Machine-learning estimates:

ML-r²SCAN+rVV10 run on KCl(100) on top of HfS2(0001) (remark: this method failed a lab check) finished: ideal work of separation = 0.19 J m⁻²
ML-r²SCAN+rVV10 run on ScPd3(111) on top of ZnGeN2(100) (remark: this method failed a lab check) finished: ideal work of separation = 2.72 J m⁻²
ML-r²SCAN+rVV10 run on CoAl(110) on top of SnO2(110), coincidence cell 2 (remark: this method failed a lab check) finished: ideal work of separation = 1.93 J m⁻²
ML-r²SCAN+rVV10 run on In(101) on top of TeO2(101) (remark: this method failed a lab check) finished: ideal work of separation = 0.60 J m⁻²
ML-r²SCAN+rVV10 run on Sr2Ge(001) on top of InSb(110) (remark: this method failed a lab check) finished: ideal work of separation = 1.11 J m⁻²
ML-r²SCAN+rVV10 run on Mo2B(101) on top of hexagonal MoTe2(0001) (remark: this method failed a lab check) finished: ideal work of separation = 1.45 J m⁻²
ML-r²SCAN+rVV10 run on RuAl(110) on top of NbIr(100) (remark: this method failed a lab check) finished: ideal work of separation = 4.94 J m⁻²
ML-r²SCAN+rVV10 run on cubic CuI(110) on top of SrMg2Bi2(10-11) (remark: this method failed a lab check) finished: ideal work of separation = 0.38 J m⁻²
ML-r²SCAN+rVV10 run on BaF2(111) on top of Ba2ZnBi2(010) (remark: this method failed a lab check) finished: ideal work of separation = 0.48 J m⁻²
ML-r²SCAN+rVV10 run on Fm-3m LaS(100) on P21/c SrNb2O6(101) (remark: this method failed a lab check) finished: ideal work of separation = 1.30 J m⁻²
ML-r²SCAN+rVV10 run on P4/nmm TmOI(001) on I-42d CuAlTe2(110), fit 2 (remark: this method failed a lab check) finished: ideal work of separation = 0.15 J m⁻²
ML-r²SCAN+rVV10 run on SnO(001) on top of TiO2(100) [P42/mnm] (remark: this method failed a lab check) finished: ideal work of separation = 0.33 J m⁻²
ML-r²SCAN+rVV10 run on Al(111) on top of SrO(100) (remark: this method failed a lab check) finished: ideal work of separation = 0.85 J m⁻²
ML-r²SCAN+rVV10 run on Ti2AlC(0001) on top of TaSb(101) [I41md], coincidence cell 3 (remark: this method failed a lab check) finished: ideal work of separation = 3.75 J m⁻²
ML-r²SCAN+rVV10 run on SrAgP(0001) on top of Bi2O2Te(103) (remark: this method failed a lab check) finished: ideal work of separation = 1.06 J m⁻²
ML-r²SCAN+rVV10 run on LiF(100) on top of ZnO(11-20) (remark: this method failed a lab check) finished: ideal work of separation = 0.71 J m⁻²
ML-r²SCAN+rVV10 run on Pd3S(001) on top of Si(110) (remark: this method failed a lab check) finished: ideal work of separation = 3.02 J m⁻²
ML-r²SCAN+rVV10 run on Ag2BaSnSe4(001) on top of body-centered cubic W(111) (remark: this method failed a lab check) finished: ideal work of separation = 2.53 J m⁻²
ML-r²SCAN+rVV10 run on Nb5Si3(110) on top of Bi2Al4O9(010) (remark: this method failed a lab check) finished: ideal work of separation = 2.42 J m⁻²
ML-r²SCAN+rVV10 run on MgCl2(0001) on top of SrAgP(0001) (remark: this method failed a lab check) finished: ideal work of separation = 0.25 J m⁻²
ML-r²SCAN+rVV10 run on PbTe(111) on top of rhombohedral Al2O3(0001), coincidence cell 2 (remark: this method failed a lab check) finished: ideal work of separation = 0.83 J m⁻²
ML-r²SCAN+rVV10 run on Cmcm InPO4(112) on Fd-3m Ge(111) (remark: this method failed a lab check) finished: ideal work of separation = 1.29 J m⁻²
ML-r²SCAN+rVV10 run on Sr(10-11) on top of hexagonal MoTe2(0001) (remark: this method failed a lab check) finished: ideal work of separation = 0.92 J m⁻²
ML-r²SCAN+rVV10 run on cubic ZrO2(111) on top of HfN(100) (remark: this method failed a lab check) finished: ideal work of separation = 2.02 J m⁻²
ML-r²SCAN+rVV10 run on Fm-3m NbN(100) on Pmn21 Ag3PSe4(010) (remark: this method failed a lab check) finished: ideal work of separation = 1.09 J m⁻²
ML-r²SCAN+rVV10 run on P43212 SiO2(001) on I-42d CuGaSe2(110) (remark: this method failed a lab check) finished: ideal work of separation = 1.19 J m⁻²
ML-r²SCAN+rVV10 run on TaS2(0001) on top of NbO(100) (remark: this method failed a lab check) finished: ideal work of separation = 2.92 J m⁻²
ML-r²SCAN+rVV10 run on F-43m AgI(100) on F-43m InP(100) (remark: this method failed a lab check) finished: ideal work of separation = 1.30 J m⁻²
ML-r²SCAN+rVV10 run on Ag2O(100) on top of PdGa(100) (remark: this method failed a lab check) finished: ideal work of separation = 2.15 J m⁻²
ML-r²SCAN+rVV10 run on P-3m1 Ta2C(01-11) on P6/mmm TaB2(10-11) (remark: this method failed a lab check) finished: ideal work of separation = 3.76 J m⁻²
ML-r²SCAN+rVV10 run on HfB12(110) on top of Cu(100), coincidence cell 3 (remark: this method failed a lab check) finished: ideal work of separation = 3.43 J m⁻²
ML-r²SCAN+rVV10 run on R3m MoS2(0001) on P3121 GeO2(01-11), fit 2 (remark: this method failed a lab check) finished: ideal work of separation = 0.29 J m⁻²